Estimates, from a fitted model

For each compound: ML-estimated stiffness coefficient C11 [gigapascals]; ML-estimated formation energy [eV per atom]; ML-estimated θ_D [K]; ML-estimated atomic volume [Å³]
Al0.8Co6.32W0.8096Nb0.0704 | 275 -0.09 450 11.61
Mo3Sb6.05Te0.95 | 182 -0.15 280 22.5
EuTi0.93Nb0.07O3 | 315 -3.45 520 12.06
F2 [P63/mmc] | 6.7 -0.22 160 15.11
CrNi2B2C | 409 -0.25 640 8.55
Co3Pd2F14 | 59 -1.81 310 12.41
KNbH2O4 | 83 -2.07 330 12.73
Ni3O | 257 -0.45 380 10.09
BaHfMo2H2O10 | 107 -2.41 300 14.02
FeCoAu | 214 0.02 270 13.58
Mg0.99Mn0.01O2H2 | 159 -1.92 580 8.19
Zn4Sn2MoO10 | 224 -1.88 430 11.43
Cs2KNdCl6 | 38.0 -2.48 160 35.6
TlFeF6 | 44.3 -2.19 250 14.01
Be3Fe2Br6Cl6 | 26.7 -1.15 170 26.0
CuBrF | 55 -1.09 190 18.45
Ni0.2Au0.8 [Fm-3m] | 201 0.03 190 15.68
SrMg3NiF10 | 141 -3.59 490 11.97
C3Tl4 | 142 0.91 170 19.55
La3TbAs4O16 | 206 -2.70 420 13.42
Ba0.85Cd0.15ZrO3 | 273 -3.55 500 14.59
K1.8Na0.2Ga2B2O7 | 93 -2.46 380 13.86
Ho2Cr3Ge6 | 182 -0.44 300 17.07
Mn2.93Zn1.07 | 141 -0.09 400 13.60
Sb5.48Te1.52Mo3 | 180 -0.16 280 22.5
Sb0.3C0.7 | 132 0.46 270 16.72
As1.85Er0.15Hf2Se | 180 -1.26 280 20.5
ordered Sr0.4Ca0.6F2 | 140 -4.23 440 14.60
Co0.3Pd0.7 [Fm-3m] | 235 -0.03 330 13.84
LiTaS3 | 72 -1.19 280 18.90
Rb3PrF6 | 58 -3.48 220 21.4
Ga0.3Mn0.7 | 169 -0.18 400 13.46